Estimated by a model fitted to DFT

{"formula": "SiC", "sg": "P63mc", "case": "manganese migration by the interstitial mechanism, 4H, charge +1", "xc": "ML-predicted HSE06", "energy barrier for diffusion (excluding formation) [eV]": 3.35}